These calculated values have been blurred a little, so none is exact.

For the ΔΦ$_{Bn}$ for the Sn-doped a-Mo$_{0.33}$Si$_{0.67}$/Si contact (sample 2, dopant on Si site 3 in plane 3, with 4 Si neighbors), the approximate HSE06 with spin–orbit coupling value is about 0.02 eV.
The ΔΦ$_{Bn}$ for In for Si in plane 2 (site 1, with 4 Si as neighbours) at a contact of amorphous Pt0.50Si0.50 on Si, sample 3, according to approximate r²SCAN (VASP, relaxed, spin orbit: False), is 0.0 eV.
Method: approximate r²SCAN (VASP, relaxed, spin orbit: False); property: ΔΦ$_{Bn}$; structure: the In-doped a-Ti$_{0.62}$Si$_{0.38}$/Si contact (sample 1, dopant on Si site 1 in plane 2, with 4 Si neighbors); value: 0.20 eV.
In the case of Ga for Si in plane 3 (site 4, with 4 Si as neighbours) at a contact of amorphous Ti0.33Si0.67 on Si, sample 2, the ΔΦ$_{Bn}$ from approximate HSE06 with spin–orbit coupling is 0.58 eV.
In the approximate r²SCAN (VASP, unrelaxed, k points: 2) description of the B-doped a-Ni$_{0.50}$Si$_{0.50}$/Si contact (sample 3, dopant on Si site 2 in plane 2, with 4 Si neighbors), the ΔΦ$_{Bn}$ is 0.26 eV.
Next is a substitutional aluminum impurity at the Si$_{0.5}$Ge$_{0.5}$/amorphous Ti$_{0.50}$(Si,Ge)0.50 junction (sample 10, atomic plane 1, germanium site 2, adjacent to 3 titanium, 2 germanium and 1 silicon atoms), where approximate HSE06 with spin–orbit coupling puts the ΔΦ$_{Bn}$ at about 0.04 eV.
The approximate r²SCAN (VASP, relaxed) number for the ΔΦ$_{Bn}$ of Se for Si in the film (site 8, with 6 Ti and 2 Si as neighbours) at a contact of amorphous Ti0.50Si0.50 on Si, wide sample 1 is about 0.1 eV.
If approximate r²SCAN (VASP, unrelaxed) is used for As for Si in the film (site 23, with 7 Ti and 2 Si as neighbours) at a contact of amorphous Ti0.50Si0.50 on Si, wide sample 7, the resulting ΔΦ$_{Bn}$ is about 0.24 eV.
The approximate HSE06 with spin–orbit coupling value of the ΔΦ$_{Bn}$ for the Al-doped a-Ti$_{0.50}$Si$_{0.50}$/Si contact (sample 1, dopant on Si site 2 in plane 5, with 4 Si neighbors) is about 0.75 eV.
Q: What is the approximate r²SCAN (VASP, relaxed) ΔΦ$_{Bn}$ for Sb replacing Si in atomic layer 2 of the interface between amorphous Ti$_{0.50}$(Si,Ge)0.50 and Si$_{0.5}$Ge$_{0.5}$ (site 1, coordinated to 2 Ge and 2 Si, wide sample 5)? A: about -0.15 eV.
The approximate HSE06 (VASP, unrelaxed, k points: 2, spin: True) number for the ΔΦ$_{Bn}$ of S_Ge on the film side of the a-Ti$_{0.62}$(Si,Ge)0.38/Si$_{0.5}$Ge$_{0.5}$ interface (site 6, coordinated by 7 Ti and 2 Si, sample 4) is 0.1 eV.
For the As dopant occupying Si site 1 in the amorphous Ti$_{0.50}$Si$_{0.50}$ contact film on Si (wide sample 4, neighboring atoms: 2 Ti and 4 Si), we find the approximate HSE06 with spin–orbit coupling ΔΦ$_{Bn}$ to be 0.0 eV.
Approximate r²SCAN (VASP, relaxed) | S for Ge in the film (site 6, with 3 Ti and 4 Ge as neighbours) at a contact of amorphous Ti0.50(Si,Ge)0.50 on Si0.5Ge0.5, sample 1 | ΔΦ$_{Bn}$ | 0.2 eV
Result for substitutional Se on Si site 1 (2 Ti and 3 Si neighbors) in the film of the amorphous Ti$_{0.33}$Si$_{0.67}$/Si contact (sample 2), approximate r²SCAN (VASP, relaxed) level, ΔΦ$_{Bn}$: about -0.01 eV.
We report the approximate r²SCAN (VASP, relaxed) ΔΦ$_{Bn}$ for B_Si at the a-Ni$_{0.50}$Si$_{0.50}$/Si contact (sample 4, plane 1, site 4, neighbours: 2 Ni, 2 Si) as about 0.2 eV.
In this work, the ΔΦ$_{Bn}$ for Se for Si in plane 2 (site 3, with 2 Ge and 2 Si as neighbours) at a contact of amorphous Ti0.50(Si,Ge)0.50 on Si0.5Ge0.5, wide sample 6 at the approximate r²SCAN (VASP, relaxed) level is -0.4 eV.
